Machine-learning estimates, not calculations

At the ML-estimated HSE06 level, substitutional S on the O site next to Ni in an interstitial position in o-HfO$_2$ in Pca2$_1$ shows a binding energy of the complex (positive if bound) for ($\mathrm{S_{O}}$–$\mathrm{Ni_{i}}$)$^{+2}$ formed from $\mathrm{S_{O}}^{0}$ + $\mathrm{Ni_{i}}^{+2}$ of 0.7 eV.
At the estimated HSE06 level, substitutional Mn on the Si site next to substitutional Se on the Si site in 4H-SiC shows a binding energy of the complex (positive if bound) for n-type limit, E$_F$ = E$_c$ of 0.42 eV.
At the estimated HSE06 level, substitutional F on the O site next to Be in an interstitial position in corundum (Al$_2$O$_3$) shows a binding energy of the complex (positive if bound) for ($\mathrm{F_{O}}$–$\mathrm{Be_{i}}$)$^{+1}$ formed from $\mathrm{F_{O}}^{+1}$ + $\mathrm{Be_{i}}^{0}$ of 0.49 eV.